{"formula": "monolayer PtS2 on Ru(10-10)", "xc": "ML-r2SCAN+rVV10", "ideal work of separation (unrelaxed) [J/m2]": 3.37}
{"formula": "monolayer GaTe/Ti(0001)", "xc": "ML-r2SCAN+rVV10", "ideal work of separation (unrelaxed) [J/m2]": 1.76}